Estimated by a model fitted to DFT

Within surrogate HSE06, tantalum substituting for hafnium next to a lithium atom at an interstitial site in Hf0.5Zr0.5O2 in hafnia's polar orthorhombic form, with Hf and Zr in alternate (001) planes (remark: shallow levels aren't counted) is found to have a position of the +2/+1 level above the VBM of 4.45 eV.
Y substituting for La and an interstitial F atom side by side in A-type La2O3 was studied in surrogate HSE06, where its binding energy when E_F lies at the conduction band's bottom equals 0.04 eV.